Estimates, from a fitted model

# ML-estimated static dielectric constant; ML-estimated highest zone-center phonon frequency [cm⁻¹]
Sr2CuGe2O7 8.8 886
Ca5Ta3SbO15 26.6 881
SiCu2O4 7.6 955
V1.92Cr0.08O5 17.8 1022
K3PbCl5 9.6 205
SrCl2H2O9 7.0 2082
Ag0.25K0.75NO3 (Pbca) 5.2 1434
LiZn2Ti3AsO11 18.5 902
Ba2In0.9V0.1NbLa0.036O6.054 34.4 802
MgTa2TiO8 27.5 880
Ca2ZnH6O6 10.2 3872
Sm2SeCl4 13.0 271
Na2Mo4O13 12.1 989
Li5CoHO4 8.9 1602
Cs2.4Rb0.6Bi2Br9 11.9 192
TbTiNbO6 28.3 864
KPTeO2 7.2 1027
Ba4NdB3O10 12.3 1285
Se2Cu2H2O5 (P-4) 7.2 1627
Ba3CaNb2Te9 23.0 250
Yb0.9La0.1CrO3 (Pnma) 20.8 684
Na4Ge4C2O13 7.1 1270
Nd3As4PO17 11.0 990
La0.21Ca0.79MnO3 29.7 699
Rb3In2I9 8.0 172
Ba2Sr3Sb4O15 16.4 794
Rb0.96Cs0.04Cl 4.86 126
BaCa(MoO4)2 9.8 908
EuTa3Ni3O12 23.9 868
GeSe2S5 7.5 451
AlCo0.0007NbV0.006Cu0.0063O4.022 11.9 950
Sr2Ga2CoGe2O10 11.1 878